Surrogate-model predictions

Calculations on a Li-for-Ga substitution neighboring a Lu-for-Ga substitution in GaN with estimated hybrid DFT (HSE06) (remark: shallow levels aren't counted) yield a (-2/-1) thermodynamic transition level above the valence band edge of 1.24 eV.
With ML-hybrid DFT (HSE06), we obtain for a F-for-O substitution neighboring an interstitial vanadium atom in InGaZnO4 [P2/m, #10] (ordered arrangement of the alloy atoms) (remark: shallow levels aren't counted) a (+3/+4) thermodynamic transition level above the valence band edge of 1.34 eV.